Within ML-r2SCAN+rVV10, the (001) surface of Mn3Ir4(N2H4)2(OH)2S8 (space group P-1) (from the bulk band edges) is found to have an E_vac − E_VBM of 4.49 eV.
The (101̄) facet of double perovskite Y₂NiRuO₆ (from the bulk band edges) was studied in ML-r2SCAN meta-GGA, where its E_vac − E_VBM equals 4.54 eV.
Within ML-r2SCAN+rVV10, the (021) facet of LaYSe₃ (space group #59) (from the bulk band edges) is found to have an E_vac − E_VBM of 5.60 eV.
The (101̄) facet of Na₂CuTi₂O₄F₆·2H₂O (space group #14) (from the bulk band edges) was studied in ML-r2SCAN meta-GGA, where its E_vac − E_VBM equals 6.17 eV.
The (001) surface of In4(As2Se6)3 (space group P-1) (from the bulk band edges) was studied in ML-r2SCAN+rVV10, where its E_vac − E_VBM equals 5.91 eV.
The (321) facet of ordered Mg₀.₇₅Hg₀.₂₅Te (space group #121) (from the bulk band edges) was studied in ML-HSE06 hybrid DFT, where its E_vac − E_VBM equals 6.21 eV.
The (11-23) surface of Mn2FeWO6 (space group R3) (from the bulk band edges) was studied in ML-r2SCAN meta-GGA, where its E_vac − E_VBM equals 4.96 eV.
Within ML-HSE06 hybrid DFT, the (001) facet of SrCd₂Sb₂ (space group #14) (from the bulk band edges) is found to have an E_vac − E_VBM of 4.09 eV.
The (101) facet of BaAgAs (space group #128) (from the bulk band edges) was studied in ML-HSE06 hybrid DFT, where its E_vac − E_VBM equals 2.77 eV.
Within ML-HSE06 hybrid DFT, the (112̄0) facet of CuBr (copper(I) bromide) (space group #186) (from the bulk band edges) is found to have an E_vac − E_VBM of 5.88 eV.
Within ML-r2SCAN meta-GGA, the (001) facet of BaZn₂Si₂O₇ (space group #63) (from the bulk band edges) is found to have an E_vac − E_VBM of 6.37 eV.
The (011) facet of LiMnF₄ (space group #14) (from the bulk band edges) was studied in ML-HSE06 hybrid DFT, where its E_vac − E_VBM equals 9.29 eV.